{"formula": "orthorhombic LaFe4Cu11Ni4Mo", "sg": "Pmmn", "xc": "ML-DFT (r2SCAN)", "estimated band gap [eV]": 0.00}
{"formula": "monoclinic Tl2CaSn2S4", "sg": "C2/m", "xc": "ML-r2SCAN+rVV10", "estimated band gap [eV]": 0.61}
{"formula": "monoclinic OsAs4", "sg": "P2_1/c", "xc": "ML-r2SCAN+rVV10", "estimated band gap [eV]": 0.20}
{"formula": "tetragonal SrMnCuGe2", "sg": "I-4m2", "xc": "ML-DFT (PBEsol)", "estimated band gap [eV]": 0.00}
{"formula": "C5H6N6", "sg": "P2/c", "xc": "ML-r2SCAN+rVV10", "estimated band gap [eV]": 3.73}
{"formula": "tetragonal PdCa4", "sg": "P4_2/m", "xc": "ML-DFT (r2SCAN)", "estimated band gap [eV]": 0.00}
{"formula": "AlGeAs", "sg": "R3m", "xc": "ML-DFT (r2SCAN)", "estimated band gap [eV]": 0.89}
{"formula": "rhombohedral ZrV6Sn4", "sg": "R-3m", "xc": "ML-DFT (r2SCAN)", "estimated band gap [eV]": 0.00}
{"formula": "Sr2Pt2Ga", "sg": "Immm", "xc": "ML-DFT (r2SCAN)", "estimated band gap [eV]": 0.00}
{"formula": "tetragonal Zr2Al3Zn6Pt", "sg": "P4/mmm", "xc": "ML-DFT (r2SCAN)", "estimated band gap [eV]": 0.00}
{"formula": "tetragonal Fe4AgH5", "sg": "I4/m", "xc": "ML-DFT (r2SCAN)", "estimated band gap [eV]": 0.00}
{"formula": "orthorhombic In3Se4S2", "sg": "Pnma", "xc": "ML-r2SCAN+rVV10", "estimated band gap [eV]": 0.95}